Q: What does ML-r2SCAN+rVV10 with HSE06 band edges give for the LiF(100)/InGaAs2(100) [zincblende (110)] heterointerface?
A: The valence offset (film less substrate) is -5.33 eV.

Task: estimate the ML-HSEsol result for Ca2CuSi2Ag3S8 (P21/c) (remark: without LO-TO splitting).
Answer: highest zone-center phonon 579 cm-1

Task: estimate the ML-r2SCAN+U, with HSE06's ε∞ result for MnVNi4O8 (P-1).
Answer: static dielectric constant 14.1

Q: What does ML-r2SCAN give for PdAg3Be2I3Br6 (P1, triclinic)?
A: The electron effective mass is 4.8 m_e.

Q: What does ML-r2SCAN give for Yb3Hf5C(10-10) surface (P63/mcm, hexagonal)?
A: The work function is 3.22 eV.

Task: estimate the ML-r2SCAN+rVV10 with HSE06 band edges result for MoSi2(001) on an orthorhombic Bi2Se3(100) substrate (remark: this method failed a lab check).
Answer: electron barrier -0.18 eV

Task: estimate the ML-HSE06 + spin-orbit coupling result for a Hg0.6875Cd0.3125S0.6875Se0.3125/AlSb heterostructure on InP(001) (remark: this method failed a lab check).
Answer: electron barrier from the first layer into the second 1.41 eV

Q: What does ML-r2SCAN give for ThPd2Ti2 (Pbcn, orthorhombic)?
A: The plasma frequency is 2.47 eV.